Learned estimates of DFT results for known or invented materials (not simulated directly)

formula  symmetry  functional  ρλ product along the best axis [×10⁻¹⁶ Ω m²]
MgSb8Ga2  C2/m  ML-r²SCAN  36
Sr-Al-Au compound SrAlAu  Pnma  ML-r²SCAN  20
Ti$_{7}$V$_{4}$Fe$_{14}$Sn$_{7}$Pd$_{5}$  Pm  ML-r²SCAN  21
dysprosium nickel carbide (DyNiC$_{2}$)  Amm2  ML-r²SCAN  11
Sr-Y-Ru-Pt compound SrYRuPt  Amm2  ML-r²SCAN  15
yttrium gold oxide (Y$_{2}$AuO$_{4}$)  I4/mmm  ML-r²SCAN  19
Ba-Bi-Ga-Zn compound Ba$_{2}$Bi$_{3}$GaZn$_{4}$  P$\bar{4}$m2  ML-r²SCAN  19
SrScHfPt2  I-4m2  ML-r²SCAN  17
Pt2CuSn  I4/mmm  ML-r²SCAN  7
lanthanum palladium silicide (La$_{2}$PdSi)  Imm2  ML-r²SCAN  26
cobalt germanide (Co$_{2}$Ge)  Fmmm  ML-r²SCAN  16
Pd-Pt-Bi compound PdPtBi$_{6}$  R$\bar{3}$  ML-r²SCAN+rVV10  15
Zr2TiPt5  Pbam  ML-r²SCAN  23
Li$_{3}$Y$_{6}$Al$_{2}$Ga$_{4}$Ag$_{9}$  P4$_{2}$/mmc  ML-r²SCAN  17
Ca$_{3}$La$_{2}$CuAg$_{3}$Sb$_{4}$Rh  R3m  ML-r²SCAN  33
Nb-Rh-Cu compound Nb$_{3}$Rh$_{11}$Cu$_{4}$  Cmmm  ML-r²SCAN  11
lanthanum bismuth sulfide (La$_{8}$Bi$_{5}$S)  I$\bar{4}$  ML-r²SCAN+rVV10  37
strontium manganese nickel phosphide (SrMn$_{2}$Ni$_{2}$P$_{10}$)  P$\bar{3}$m1  ML-r²SCAN  36
thorium chromium antimonide (Th$_{15}$Cr$_{5}$Sb$_{12}$)  P$\bar{4}$  ML-r²SCAN+rVV10  32
Zr12U4Ni3Os  Pm  ML-r²SCAN  22
Pt-Cu compound Pt$_{2}$Cu  Pnma  ML-r²SCAN  9
V6BiAl2  P-62m  ML-r²SCAN  21
copper silver fluoride (Cu$_{9}$Ag$_{7}$F$_{26}$)  R$\bar{3}$m  ML-r²SCAN+U+rVV10  83
La4GeTe2  Cmcm  ML-r²SCAN+rVV10  27